# Values estimated by a neural network for real and hypothetical materials (not simulated directly)

Compound & Symmetry & System & Method & Surface formation energy [J m-2] \\
\hline
Al3RhO6 & C2 & (10-1) surface & ML-r2SCAN & 1.73 \\
AlPO4 (aluminum orthophosphate) & P6_222, #180 & (10-12) facet & ML-r2SCAN & 1.28 \\
Ba2GaS5Sb & Pnma, #62 & (210) facet & ML-r²SCAN+rVV10 & 0.48 \\
CdCu2S3SiTe & Pmn2_1, #31 & (010) facet & ML-r2SCAN & 0.21 \\
AsHZr & P-6m2, #187 & (10-11) facet & ML-r²SCAN+rVV10 & 1.86 \\
As2BeO4 & R-3m, #166 & (11-20) facet & ML-r²SCAN+U & 0.21 \\
C5Ti8 & P6_3mc, #186 & (10-10) facet & ML-r2SCAN & 2.48 \\
Na5SbSe8W & P-4, #81 & (201) facet & ML-r²SCAN+rVV10 & 0.33 \\
TlBr2Cl5 & P-1 & (101) surface & ML-r²SCAN+rVV10 & 0.15 \\
O3RaTi & Pnma, #62 & (010) facet & ML-r²SCAN+rVV10 & 0.87 \\
La2Ni4SnTe8 & Pmn2_1, #31 & (001) facet & ML-r²SCAN+rVV10 & 0.48 \\
HgIn4S7 & C2, #5 & (100) facet & ML-r2SCAN & 0.42 \\
B3N5Sc2 & Imm2, #44 & (310) facet & ML-r2SCAN & 1.52 \\
LuAlO2F2 & Fddd & (131) surface & ML-r2SCAN & 1.09 \\
NaO3Te & Pm-3m, #221 & (310) facet & ML-r2SCAN & 0.27 \\
Ti5WSn2 & I4/mmm & (100) surface & ML-r2SCAN & 1.82 \\